Compound  Space group  Functional  States at Fermi level [per eV per atom]
Ti₂ZnAlN  P3m1  ML-r²SCAN  0.436